Estimates for ideal, clean interfaces

Calculations on hexagonal TaSi₂(101̄1) on top of orthorhombic Ti₆Ge₅(110) with surrogate r²SCAN+rVV10 yield a work of separation of 3.3 J m-2.
Calculations on tetragonal MgF₂(100) on top of cubic Rb₂S(110) with surrogate r²SCAN+rVV10 yield a work of separation of 0.5 J m-2.
With surrogate r²SCAN+rVV10, we obtain for tetragonal Nb₅Ge₃(110) on top of cubic Nb₃Ge(110) a work of separation of 4.5 J m-2.
With surrogate r²SCAN+rVV10, we obtain for cubic PdCu₃(100) on top of orthorhombic TiSi(110) a work of separation of 3.3 J m-2.
Calculations on cubic Cs₂TeCl₆(100) on top of cubic CaO(100) with surrogate r²SCAN+rVV10 yield a work of separation of 0.2 J m-2.
With surrogate r²SCAN+rVV10, we obtain for I4/mcm Ir3Si(110) on R-3m Ge4As2Te7(0001) (remark: this method failed a lab check: work of separation) a work of separation of 2.9 J m-2.
Calculations on cubic TiRu(110) on top of monoclinic Ta₆S(101̄) with surrogate r²SCAN+rVV10 yield a work of separation of 4.1 J m-2.
Calculations on cubic PdGa(111) on top of hexagonal YSF(0001) with surrogate r²SCAN+rVV10 (remark: this method failed a lab check: work of separation) yield a work of separation of 0.6 J m-2.
Calculations on orthorhombic W₂C(111) on top of cubic Ir(111) with surrogate r²SCAN+rVV10 yield a work of separation of 5.1 J m-2.
With surrogate r²SCAN+rVV10, we obtain for cubic CoAl(110) on top of cubic PtAs₂(110) (remark: this method failed a lab check: work of separation) a work of separation of 2.4 J m-2.
With surrogate r²SCAN+rVV10, we obtain for hexagonal Ti(101̄1) on top of tetragonal Pd₄S(100) a work of separation of 5.3 J m-2.
With surrogate r²SCAN+rVV10, we obtain for Pnma TiSi(110) on F-43m BeSe(110) (remark: this method failed a lab check: work of separation) a work of separation of 1 J m-2.